Surrogate-model predictions

{"formula": "Pm-3m SrMg(100) on F-43m InP(100)", "xc": "ML-r²SCAN+rVV10", "remark": "this method failed a lab check: work of separation", "separation work [J/m2]": 2.7}
{"formula": "I4/mmm TaNi₂(110)/Fm-3m ScN(100) interface", "xc": "ML-r²SCAN+rVV10", "remark": "this method failed a lab check: work of separation", "separation work [J/m2]": 2.3}
{"formula": "Fm-3m Mg2Si(110) on Fm-3m ZrO2(110)", "xc": "ML-r²SCAN+rVV10", "separation work [J/m2]": 1.7}
{"formula": "P63/mmc Ti(0001) on Pa-3 PdAs2(110)", "xc": "ML-r²SCAN+rVV10", "separation work [J/m2]": 3.6}
{"formula": "Pm-3m FeNi₃(100)/Fd-3m LuRh₂(100) interface", "xc": "ML-r²SCAN+rVV10", "separation work [J/m2]": 3.8}
{"formula": "Pnma TiB(101)/Pnma TiSi(001) interface", "xc": "ML-r²SCAN+rVV10", "separation work [J/m2]": 3.3}
{"formula": "P63/mmc Ti2AlN(0001) on Fm-3m Rb2S(110)", "xc": "ML-r²SCAN+rVV10", "remark": "this method failed a lab check: work of separation", "separation work [J/m2]": 1.1}
{"formula": "Fddd TiGe₂(010)/F-43m CdS(100) interface", "xc": "ML-r²SCAN+rVV10", "remark": "this method failed a lab check: work of separation", "separation work [J/m2]": 1.4}
{"formula": "P-3m1 CaCd₂P₂(0001)/R-3m CaCN₂(01-12) interface", "xc": "ML-r²SCAN+rVV10", "separation work [J/m2]": 0.7}
{"formula": "Fm-3m Al(100)/I4/mcm TlInTe₂(100) interface", "xc": "ML-r²SCAN+rVV10", "remark": "this method failed a lab check: work of separation", "separation work [J/m2]": 0.4}
{"formula": "Fm-3m Rh(111)/Pm-3m LaZn(110) interface", "xc": "ML-r²SCAN+rVV10", "separation work [J/m2]": 3.9}
{"formula": "F-43m NbRuSb(110)/F-43m ZnTe(100) interface", "xc": "ML-r²SCAN+rVV10", "separation work [J/m2]": 1.3}
{"formula": "I4/mmm Pt₂Si(100)/Pm-3n Mo₃Ge(110) interface", "xc": "ML-r²SCAN+rVV10", "separation work [J/m2]": 4.3}
{"formula": "Al(111) on Pb-ended PbTiO3(100) (tetragonal perovskite structure)", "xc": "ML-r²SCAN+rVV10", "remark": "this method failed a lab check: a work of adhesion's change between two substrates", "ideal work of separation (W_sep) [J/m2]": 0.7}
{"formula": "R-3m BaSiF6(11-20) on I41/amd YVO4(100)", "xc": "ML-r²SCAN+rVV10", "separation work [J/m2]": 0.4}
{"formula": "Cu(111) on a MgSiN₂(100) substrate", "xc": "ML-r²SCAN+rVV10", "remark": "this method failed its lab check", "ideal work of separation (W_sep) [J/m2]": 1.8}
{"formula": "P63/mmc VP(10-10) on C2/m TaSb2(001)", "xc": "ML-r²SCAN+rVV10", "separation work [J/m2]": 2.4}
{"formula": "P-3m1 Ta₂C(01-11)/I4/mmm KAgO(101) interface", "xc": "ML-r²SCAN+rVV10", "remark": "this method failed a lab check: work of separation", "separation work [J/m2]": 1.9}
{"formula": "Cmcm Sr2Ta2O7(010) on Pnma CaZrO3(001)", "xc": "ML-r²SCAN+rVV10", "separation work [J/m2]": 1.1}
{"formula": "Fm-3m ScSe(100) on Fm-3m Tl2PtCl6(110)", "xc": "ML-r²SCAN+rVV10", "remark": "this method failed a lab check: work of separation", "separation work [J/m2]": 1.1}
{"formula": "P4/nmm BaHI(001) on Pnma SrH2(011)", "xc": "ML-r²SCAN+rVV10", "separation work [J/m2]": 0.2}
{"formula": "Mg(0001) on a Zr-terminated SrZrO₃(101) substrate", "xc": "ML-r²SCAN+rVV10", "remark": "this method failed a lab check: a work of adhesion's change between two substrates", "ideal work of separation (W_sep) [J/m2]": 0.9}
{"formula": "Fd-3m YIr₂(111)/Fd-3m HfMo₂(111) interface", "xc": "ML-r²SCAN+rVV10", "separation work [J/m2]": 6.2}
{"formula": "P63/mmc Hf(10-11) on P63/mmc Ta2GaC(0001)", "xc": "ML-r²SCAN+rVV10", "separation work [J/m2]": 4.5}